Surrogate-model predictions for materials that may not exist (not simulated directly)

1. H2 O8 Te2 Zn1 (space group P21/c): ML-r²SCAN+rVV10 shear modulus μ 39 GPa
2. Hf2 N1 Sr2 (space group P-3m1): ML-r²SCAN heat of formation -0.6 eV atom⁻¹
3. Ba2AlCrTe5 (space group Cmc21): ML-r²SCAN+rVV10 (remark: without LO-TO splitting) highest-frequency Γ mode without LO–TO splitting 352 cm^-1
4. β-(AlxIn1−x)2O3 (x = 0.75)–β-(AlxGa1−x)2O3 (x = 0.25) heterointerface (substrate: β-Ga2O3(010)): an ML model of a dielectric-dependent hybrid with spin–orbit coupling (remark: this method failed a lab check) valence band offset of the first layer with respect to the second layer -0.3 eV
5. S2 Se3 Sn10 Te5 (space group P-1), selenium-on-tin antisite defect, under the most favorable growth conditions for the defect: ML-r²SCAN+rVV10 with HSE06 band edges (remark: further charges may be stable) formation energy (E_F = E_g/2) 1.4 eV
6. Al1 Ho2 Sn3 (space group R-3m), (0001) surface plane: ML-r²SCAN WF 4.2 eV
7. tetragonal Ba2ZrO4(001) on tetragonal CaO2(001): ML-r²SCAN+rVV10 (remark: this method failed a lab check) ideal work of separation 0.5 J m-2
8. Cr1 O8 Rb2 S1 Tl2 (space group R3): ML-r²SCAN heat of formation -1.7 eV atom⁻¹
9. Bi2Ti4O11 (space group C2/c), neutral Ti vacancy, Ti-rich: ML-r²SCAN defect formation enthalpy ΔH_f 12.8 eV
10. C10H8I2N2Pd (space group P4/mmm): ML-r²SCAN+rVV10 CBM effective mass 3 m0
11. Al0.25Ga0.75As0.6875P0.3125/GaAs0.875Sb0.125 on GaAs(001): ML-HSE06 with spin–orbit coupling (remark: this method failed a lab check) valence band offset of the first layer with respect to the second layer -0.5 eV
12. As2 Bi2 Ca3 Pd4 (space group P-3m1): ML-r²SCAN intraband plasma frequency 3.6 eV
13. Al1 F10 Mg1 Rb5 (space group P-3m1): ML-r²SCAN valence-band hole effective mass 24 m0
14. Ca3 Fe2 Ni3 P3 Si9 (space group P63/mmc): ML-r²SCAN intraband plasma frequency 2.5 eV
15. wolframite-type gallium niobate, oxygen vacancy: ML-HSE (remark: further charges may be stable) acceptor ionization energy (0/-1) 4.0 eV
16. melt-quenched amorphous lanthanum niobium tantalum oxide (La0.55Nb0.26Ta0.19O1.95): ML-r²SCAN (remark: a learned potential made the glass) static relative permittivity ε_r 22